## Rh3ZnSc2 (P4/mmm)
ML-r²SCAN results
interband part of Im ε(ω) at a photon energy of 3 eV: 10

## Sr3Si2P4 (P21/c)
ML-r²SCAN results
frequency of the highest polar LO mode: 495 1/cm

## YRh3C (Pm-3m)
ML-r²SCAN results
elastic stiffness C44: 78 GPa

## Hf3Fe6Sn4Ge8Rh4C6 (P63/mcm)
ML-r²SCAN results
spin polarization ratio at the Fermi energy (absolute value): 1 %

## WGaTaO4 (Imma)
ML-r2SCAN+U shifted to the HSE06 gap results
refractive index nc at 589 nm: 3.0

## Ti3Bi2O9 (P3c1)
ML-r2SCAN with spin–orbit coupling results
linear-in-k valence-band spin-splitting parameter: 0.124 eV Å

## RuTa5 (P4/mmm)
ML-r²SCAN results
interband part of Im ε(ω) at a photon energy of 0.5 eV: 68

## Hf2RuSi2 (Cmmm)
ML-r²SCAN results
ωp,max: 4.2 eV